Output of a DFT surrogate for possibly hypothetical materials (not first-principles results).

ML-r2SCAN run on Mg14IrZn [P-6m2] finished: plasma frequency = 4.91 eV
ML-r2SCAN run on Au3 Ga1 Mn1 [Cmcm] finished: plasma frequency = 5.44 eV
ML-r2SCAN run on Y9In6Co10Sn3Pt7 [P3m1] finished: plasma frequency = 1.81 eV
ML-r2SCAN run on Cs1 Sb4 Ta14 W20 [P4/mmm] finished: plasma frequency = 3.29 eV
ML-r2SCAN run on Y6NiIr5 [Cmmm] finished: plasma frequency = 3.97 eV
ML-r2SCAN run on Al21 Ce8 Ni16 Se3 [R-3] finished: plasma frequency = 1.68 eV
ML-r2SCAN run on Pu2SiPt2Rh [Pnma] finished: plasma frequency = 1.69 eV
ML-r2SCAN run on CaTa3Co [Pm-3m] finished: plasma frequency = 3.43 eV